Values estimated by a neural network (not simulated directly).

[ML-HSE06 + spin-orbit coupling] AlAsSb (56.25% Sb)/Zn0.6875Cd0.3125S0.375Te0.625 heterojunction (substrate: GaSb(001)) (remark: this method failed a lab check): barrier height for holes going from the first layer to the second layer = 0.40 eV
[ML-HSE06 + spin-orbit coupling] In0.1875Ga0.8125As0.3125Sb0.6875/Al0.375Ga0.625As0.375Sb0.625 heterojunction (substrate: GaSb(001)) (remark: this method failed a lab check): barrier height for holes going from the first layer to the second layer = 0.15 eV
[ML-HSE06 + spin-orbit coupling] GeSn (12.5% Sn)/In0.0625Al0.625Ga0.3125As heterojunction (substrate: Si0.28125Ge0.71875(110)) (remark: this method failed a lab check): barrier height for holes going from the first layer to the second layer = 1.21 eV
[ML-HSE06 + spin-orbit coupling] GaAsSb (37.5% Sb)/InAlAs (50% In) heterojunction (substrate: GaSb(001)) (remark: this method failed a lab check): barrier height for holes going from the first layer to the second layer = 0.58 eV
[ML-HSE06 + spin-orbit coupling] In0.1875Al0.125Ga0.6875As0.5P0.5/Al0.5Ga0.5As0.25Sb0.75 heterojunction (substrate: InP(001)) (remark: this method failed a lab check): barrier height for holes going from the first layer to the second layer = -0.51 eV
[ML-HSE06 + spin-orbit coupling] In0.75Al0.25As0.875Sb0.125/GaSb heterojunction (substrate: In0.125Al0.875Sb(001)) (remark: this method failed a lab check): barrier height for holes going from the first layer to the second layer = -0.47 eV
[ML-HSE06 + spin-orbit coupling] InGaAs (75% In)/InAlAs (18.75% In) heterojunction (substrate: In0.25Al0.75As(001)) (remark: this method failed a lab check): barrier height for holes going from the first layer to the second layer = 0.58 eV
[ML-HSE06 + spin-orbit coupling] In0.4375Ga0.5625As0.3125P0.6875/InGaP (43.75% In) heterojunction (substrate: InP(001)) (remark: this method failed a lab check): barrier height for holes going from the first layer to the second layer = 0.09 eV
[ML-HSE06 + spin-orbit coupling] In0.5625Al0.4375As0.1875P0.75Sb0.0625/In0.625Al0.375P on Si(001) (remark: this method failed a lab check): barrier height for holes going from the first layer to the second layer = 0.35 eV
[ML-HSE06 + spin-orbit coupling] InAsP (25% P)/GaSb heterojunction (substrate: In0.9625Ga0.0375P(001)) (remark: this method failed a lab check): barrier height for holes going from the first layer to the second layer = -0.82 eV
[ML-HSE06 + spin-orbit coupling] InAlSb (50% In)/CdSeTe (68.75% Te) heterojunction (substrate: In0.5Al0.5As0.25Sb0.75(001)) (remark: this method failed a lab check): barrier height for holes going from the first layer to the second layer = 0.65 eV
[ML-HSE06 + spin-orbit coupling] AlAs0.625Sb0.375/In0.1875Al0.75Ga0.0625As0.8125Sb0.1875 on In0.5Ga0.5As(001) (remark: this method failed a lab check): barrier height for holes going from the first layer to the second layer = 0.08 eV
[ML-HSE06 + spin-orbit coupling] In0.125Al0.875As/Al0.6875Ga0.3125As on GaAs(001) (remark: this method failed a lab check): barrier height for holes going from the first layer to the second layer = -0.05 eV
[ML-HSE06 + spin-orbit coupling] GaAs0.375Sb0.625/Al0.6875Ga0.3125As0.375Sb0.625 on InAs0.625P0.375(001) (remark: this method failed a lab check): barrier height for holes going from the first layer to the second layer = 0.34 eV
[ML-HSE06 + spin-orbit coupling] SiGe (9.375% Ge)/GaAs heterojunction (substrate: Si0.03125Ge0.96875(001)) (remark: this method failed a lab check): barrier height for holes going from the first layer to the second layer = -0.02 eV
[ML-HSE06 + spin-orbit coupling] Zn0.875Mg0.125Se/Si on Ge(110) (remark: this method failed a lab check): barrier height for holes going from the first layer to the second layer = -1.03 eV
[ML-HSE06 + spin-orbit coupling] GaAsP (75% P)/Al0.3125Ga0.6875P0.625Sb0.375 heterojunction (substrate: GaP(001)) (remark: this method failed a lab check): barrier height for holes going from the first layer to the second layer = -0.75 eV
[ML-HSE06 + spin-orbit coupling] AlAsP (37.5% P)/In0.3125Al0.25Ga0.4375P heterojunction (substrate: GaAs(110)) (remark: this method failed a lab check): barrier height for holes going from the first layer to the second layer = -0.11 eV
[ML-HSE06 + spin-orbit coupling] ZnCdSe (87.5% Zn)/GaAsP (37.5% P) heterojunction (substrate: Zn0.875Cd0.125Se(001)) (remark: this method failed a lab check): barrier height for holes going from the first layer to the second layer = -0.79 eV
[ML-HSE06 + spin-orbit coupling] AlGaSb (75% Al)/InAlAs (43.75% In) heterojunction (substrate: InP(001)) (remark: this method failed a lab check): barrier height for holes going from the first layer to the second layer = 0.87 eV
[ML-HSE06 + spin-orbit coupling] GaSb/In0.0625Ga0.9375As0.0625Sb0.9375 heterojunction (substrate: In0.375Al0.625As(001)) (remark: this method failed a lab check): barrier height for holes going from the first layer to the second layer = 0.02 eV
[ML-HSE06 + spin-orbit coupling] InGaAs (62.5% In)/ZnCdSe (31.25% Zn) heterojunction (substrate: In0.375Ga0.625As(001)) (remark: this method failed a lab check): barrier height for holes going from the first layer to the second layer = 0.82 eV
[ML-HSE06 + spin-orbit coupling] InGaP (75% In)/Al0.25Ga0.75As0.5625Sb0.4375 heterojunction (substrate: GaAs(110)) (remark: this method failed a lab check): barrier height for holes going from the first layer to the second layer = -0.82 eV
[ML-HSE06 + spin-orbit coupling] Ge/InAs0.4375P0.5625 on InP(001) (remark: this method failed a lab check): barrier height for holes going from the first layer to the second layer = 0.77 eV